Crystal, Theory, Remark, "min(W_sep, 2γ_metal) [J m-2]"
V2C(111) covered by Zr(0001), ML-r2SCAN+rVV10, this method failed a lab check, 3.89
W(110) on GeO2(110) (rutile structure), ML-r2SCAN+rVV10, this method failed a lab check, 2.11
Ce(001) on TiO2(001) (brookite structure), ML-r2SCAN+rVV10, this method failed a lab check, 2.22
Ca(111) on SrF2(111) (fluorite structure), ML-r2SCAN+rVV10, this method failed a lab check, 0.475